Fe2Te2MoO12 (space group Pbcn), Fe and Mo on each other's sites, charge: 0 | ML-DFT (r2SCAN) | site-exchange energy for two neighboring atoms 2.80 eV
CsAu5Ga8 (space group P4/mmm), Au and Cs on each other's sites, charge: 0 | ML-DFT (r2SCAN) | site-exchange energy for two neighboring atoms 2.67 eV